Machine-learning estimates, not calculations

3C-silicon carbide (space group F-43m), pair made of an interstitial Na atom and an interstitial Ni atom (Naᵢ–Niᵢ); surrogate HSE06 (remark: shallow levels aren't counted); transition level above valence band (+2/+1) 0.41 eV
monoclinic zirconia (space group P2₁/c), diffusion of interstitial Y, +3 charge state; ML-estimated r2SCAN; migration barrier 2.15 eV
monoclinic hafnium oxide, pair made of In substituting for Hf and Y substituting for Hf (In_Hf–Y_Hf); surrogate HSE06; binding energy (positive if they attract) (Fermi level at the host's own trapped hole's level) 0.85 eV
GeO2 (space group P42/mnm), Se migration by the interstitial mechanism, rutile, charge -2; estimated r2SCAN; migration barrier 1.09 eV
aluminum nitride, pair made of Lu substituting for Al and O substituting for N (Lu_Al–O_N); estimated HSE06 (remark: shallow levels aren't counted); transition level above valence band (0/-1) 4.94 eV
alpha-alumina (space group R-3c), pair made of Sc substituting for Al and a native O interstitial (Sc_Al–Oᵢ); estimated HSE06; binding energy (positive if they attract) (Sc_Al(+1) + O_i(+1) → Sc_Al–O_i(+2)) 0.55 eV
zinc oxide, pair made of Li substituting for Zn and a native Zn interstitial (Li_Zn–Znᵢ); surrogate HSE06; binding energy (positive if they attract) (Li_Zn(-1) + Zn_i(+2) → Li_Zn–Zn_i(+1)) 2.31 eV
zinc-blende GaAs (space group F-43m), Se on As's site next to Sn on Ga's site; surrogate HSE06; binding energy (positive if they attract) (Se_As(+1) + Sn_Ga(+1) → Se_As–Sn_Ga(+2)) -0.48 eV